Surrogate-model predictions

1. cubic PtP$_{2}$(100) on orthorhombic In$_{4}$Se$_{3}$(010): surrogate r²SCAN+rVV10 ideal work of separation 0.66 J/m²
2. CuAu(101) on an Al-terminated AlB$_{2}$(0001) substrate: surrogate r²SCAN+rVV10 (remark: this method has passed no lab check, and failed one on pairs that react) ideal work of separation 2.88 J/m²
3. P63mc AlN(11-20) on P2/c InNbO4(010): surrogate r²SCAN+rVV10 ideal work of separation 2.82 J/m²
4. Sn(100) on MoB2(01−12) (rhombohedral MoB2 structure): surrogate r²SCAN+rVV10 (remark: this method has passed no lab check, and failed one on pairs that react) ideal work of separation 2.23 J/m²
5. cubic PrB$_{6}$(111) on face-centered cubic Ag(111): surrogate r²SCAN+rVV10 ideal work of separation 1.59 J/m²
6. hexagonal WC(10-10) on tetragonal Cu$_{2}$CdSiTe$_{4}$(001): surrogate r²SCAN+rVV10 (remark: this method failed a lab check: work of separation) ideal work of separation 1.04 J/m²
7. Fd-3m LaMg2(111) on R-3m PtCoO2(01-12): surrogate r²SCAN+rVV10 ideal work of separation 3.24 J/m²
8. hexagonal AlB$_{2}$(0001) on cubic YbHg(100): surrogate r²SCAN+rVV10 ideal work of separation 3.35 J/m²
9. La(001) on a TiC(110) substrate: surrogate r²SCAN+rVV10 (remark: this method has passed no lab check, and failed one on pairs that react) ideal work of separation 3.29 J/m²
10. hexagonal Re(10-10) on cubic InSb(110): surrogate r²SCAN+rVV10 (remark: this method failed a lab check: work of separation) ideal work of separation 2.24 J/m²
11. face-centered cubic Ni(111) on cubic PbTe(111): surrogate r²SCAN+rVV10 (remark: this method failed a lab check: work of separation) ideal work of separation 1.73 J/m²
12. rhombohedral RbDyO$_{2}$(0001) on cubic AgBr(100): surrogate r²SCAN+rVV10 ideal work of separation 0.4 J/m²